Crystal; Theory; Remark; Φ_Bn [eV]
3C-SiC(110)–Rh3Te2 interface; ML-r2SCAN with HSE06 band edges; this method failed a lab check; 0.67
GaAs(100)–Cr3Ga interface; ML-r2SCAN with HSE06 band edges; this method failed a lab check; 0.68
diamond(111)–Er3Si5 interface; ML-r2SCAN with HSE06 band edges; "this method failed a lab check; 4f levels left out"; 4.20
diamond(100)–VAu2 interface; ML-r2SCAN with HSE06 band edges; this method failed a lab check; 4.11
Nb3Te on AlGaN2(000-1); ML-r2SCAN with HSE06 band edges; this method failed a lab check; 1.73
β-Ga2O3(-201)–LaNi3 interface; ML-r2SCAN with HSE06 band edges; this method failed a lab check; -0.18
diamond(100)–WRh3 interface; ML-r2SCAN with HSE06 band edges; this method failed a lab check; 4.39
AlN(000-1)–LaOs2 interface; ML-r2SCAN with HSE06 band edges; this method failed a lab check; 2.93